Surrogate-model predictions

Crystal; Theory; Remark; Ideal work of separation (W_sep) [J m-2]
trigonal HfTe2(0001) on tetragonal Nb5Si3(110); ML-r2SCAN+rVV10; -; 1.65
cubic FeNi3(100) on cubic CaO(100); ML-r2SCAN+rVV10; this method failed a lab check: work of separation; 1.28